Rough figures, taken from calculations and perturbed at random

Q: What does approximate HSE06 give for S on O's site next to Ti on Ga's site in beta-Ga2O3 (space group C2/m)?
A: The neutral binding energy is -0.24 eV.

Q: What does approximate HSE06 give for a complex of substitutional Mg on the Hf site and one Ta atom in place of a host Hf atom at nearest-neighbour separation in ferroelectric orthorhombic HfO2?
A: The -1/-2 ionization level above the VBM is 4.75 eV.